Properties predicted by machine learning for real and hypothetical materials (not simulated directly).

K4AgTe3 (space group I4/mcm), neutral Te vacancy, Te-rich; ML-r2SCAN+rVV10; defect formation energy: 1.00 eV
tetragonal Zr10MoBi5 (space group #97), neutral v(Bi), Bi-rich conditions; ML-r2SCAN; defect formation energy: 3.26 eV